Within ML-r2SCAN+rVV10, the N-terminated TaN(10$\bar{1}$2) (tungsten carbide type)/Pt(001) interface (remark: this method failed a lab check) is found to have an interfacial cleavage energy of 2.62 J/m².
the pseudobrookite-type Ta$_3$N$_5$(110)/Ru(0001) interface was studied in ML-r2SCAN+rVV10 (remark: this method failed a lab check), where its interfacial cleavage energy equals 2.34 J/m².
Within ML-r2SCAN+rVV10, Cu(111) on Zr-ended Zr2SnC(0001) (211 MAX structure) (remark: this method failed a lab check) is found to have an interfacial cleavage energy of 3.91 J/m².
the trigonal boria-type B$_2$O$_3$(01$\bar{1}$1)/CoAl(110) interface was studied in ML-r2SCAN+rVV10 (remark: this method failed a lab check), where its interfacial cleavage energy equals 0.34 J/m².
Within ML-r2SCAN+rVV10, the caesium chloride-type RuSi(110)/CuZn(110) interface (remark: this method failed a lab check) is found to have an interfacial cleavage energy of 2.99 J/m².
the Sr-terminated cubic perovskite-type SrVO$_3$(001)/Ag(111) interface was studied in ML-r2SCAN+rVV10 (remark: this method failed a lab check), where its interfacial cleavage energy equals 0.91 J/m².
Within ML-r2SCAN+rVV10, the C(111) (diamond type)/Nb(110) interface (remark: this method failed a lab check) is found to have an interfacial cleavage energy of 2.93 J/m².
Within ML-r2SCAN+rVV10, In(101) on NiSi(210) (MnP structure) (remark: this method failed a lab check) is found to have an interfacial cleavage energy of 1.82 J/m².
CuZn(110) on Y2Si2O7(110) (thortveitite structure) was studied in ML-r2SCAN+rVV10 (remark: this method failed a lab check), where its interfacial cleavage energy equals 0.80 J/m².
Within ML-r2SCAN+rVV10, Fe(110) on Si-ended W5Si3(110) (W5Si3 structure) (remark: this method failed a lab check) is found to have an interfacial cleavage energy of 3.99 J/m².
the rutile-type RuO$_2$(100)/Cd(0001) interface was studied in ML-r2SCAN+rVV10 (remark: this method failed a lab check), where its interfacial cleavage energy equals 1.24 J/m².
Within ML-r2SCAN+rVV10, the X1 oxyorthosilicate-type La$_2$SiO$_5$($\bar{1}$01)/Rh(001) interface (remark: this method failed a lab check) is found to have an interfacial cleavage energy of 1.38 J/m².